Estimates for ideal, clean interfaces

{"compound": "IrSi(010)/HoTl(111)", "method": "ML-estimated r2SCAN+rVV10", "work of separation W_sep [J/m²]": 2.93}
{"compound": "CuS(0001)/Cr₅B₃(112)", "method": "ML-estimated r2SCAN+rVV10", "work of separation W_sep [J/m²]": 4.06}
{"compound": "CoAl(110) deposited on OsB₂(210) (ruthenium diboride structure)", "method": "ML-estimated r2SCAN+rVV10", "remark": "this method has passed no lab check, and failed one on pairs that react", "work of separation W_sep [J/m²]": 3.57}
{"compound": "Al₃Sc(111) deposited on B-terminated MoB₂(0001) (rhombohedral MoB₂ structure)", "method": "ML-estimated r2SCAN+rVV10", "remark": "this method has passed no lab check, and failed one on pairs that react", "work of separation W_sep [J/m²]": 3.02}
{"compound": "Pnma BaSi2O5(100) on I4/mmm Bi2O2Se(101)", "method": "ML-estimated r2SCAN+rVV10", "work of separation W_sep [J/m²]": 0.45}
{"compound": "Mo(110)/LaAsTe(001)", "method": "ML-estimated r2SCAN+rVV10", "remark": "this method failed a lab check: work of separation", "work of separation W_sep [J/m²]": 1.88}
{"compound": "BaTe₃(001)/AlP(100)", "method": "ML-estimated r2SCAN+rVV10", "work of separation W_sep [J/m²]": 1.73}
{"compound": "Cu3Au(111) on W-ended WC(0001) (tungsten carbide structure)", "method": "ML-estimated r2SCAN+rVV10", "remark": "this method has passed no lab check, and failed one on pairs that react", "work of separation W_sep [J/m²]": 3.96}
{"compound": "P63/mmc Tm(0001) on P63/mmc ZrNi3(0001)", "method": "ML-estimated r2SCAN+rVV10", "work of separation W_sep [J/m²]": 3.71}
{"compound": "TiAlN₂(001) [rock salt (100)]/Cr₂AlC(10-10)", "method": "ML-estimated r2SCAN+rVV10", "work of separation W_sep [J/m²]": 1.83}
{"compound": "Zr(0001) deposited on SrMoO₄(112) (scheelite structure)", "method": "ML-estimated r2SCAN+rVV10", "remark": "this method failed a lab check: a work of adhesion's change between two substrates", "work of separation W_sep [J/m²]": 2.46}
{"compound": "Sr₃SnO(110)/Bi₂Ir₂O₇(110)", "method": "ML-estimated r2SCAN+rVV10", "work of separation W_sep [J/m²]": 2.06}
{"compound": "MnIr(112)/hexagonal La(0001)", "method": "ML-estimated r2SCAN+rVV10", "work of separation W_sep [J/m²]": 3.36}
{"compound": "Mg(10-11)/TaAs(001)", "method": "ML-estimated r2SCAN+rVV10", "work of separation W_sep [J/m²]": 2.85}
{"compound": "SiC(100) [F-43m]/BiOCl(001)", "method": "ML-estimated r2SCAN+rVV10", "work of separation W_sep [J/m²]": 0.71}
{"compound": "P4/mmm Ba2Nb5O9(001) on P4/mmm FePd(001)", "method": "ML-estimated r2SCAN+rVV10", "work of separation W_sep [J/m²]": 2.86}
{"compound": "SiC₂N₄(100)/AgInO₂(01-12)", "method": "ML-estimated r2SCAN+rVV10", "work of separation W_sep [J/m²]": 0.94}
{"compound": "ThRh₃(111)/NdS(100)", "method": "ML-estimated r2SCAN+rVV10", "work of separation W_sep [J/m²]": 2.18}
{"compound": "Ta₃Al₂C(110)/Mo₃Te₄(11-20)", "method": "ML-estimated r2SCAN+rVV10", "work of separation W_sep [J/m²]": 2.31}
{"compound": "NiSi(011)/TiO(20-1)", "method": "ML-estimated r2SCAN+rVV10", "work of separation W_sep [J/m²]": 2.29}
{"compound": "Ti(10-11)/Ir₂Si(100)", "method": "ML-estimated r2SCAN+rVV10", "work of separation W_sep [J/m²]": 6.35}
{"compound": "Ti₉Se₂(010)/TiAl₃(001)", "method": "ML-estimated r2SCAN+rVV10", "work of separation W_sep [J/m²]": 2.7}
{"compound": "Nb(110) deposited on Ga₂O₃(11−20) (corundum structure)", "method": "ML-estimated r2SCAN+rVV10", "remark": "this method failed a lab check: a work of adhesion's change between two substrates", "work of separation W_sep [J/m²]": 3.35}
{"compound": "PtSn₂(111)/CuS(0001)", "method": "ML-estimated r2SCAN+rVV10", "work of separation W_sep [J/m²]": 1.08}